Machine-learning estimates, not calculations

ML-estimated HSE06 gives Be substituting for Al and the Si-on-Al substitution on neighbouring sites in sapphire (Al2O3) a binding energy (positive if they attract) (between neutral defects) of 7.13 eV. ML-predicted HSE06 predicts that the nearest-neighbour pair of one Y atom in place of a host Zn atom and the Sn-on-Zn substitution in zinc-blende ZnS has a binding energy (positive if they attract) (Sn_Zn(+2) + Y_Zn(+1) → Sn_Zn–Y_Zn(+3)) of -0.67 eV.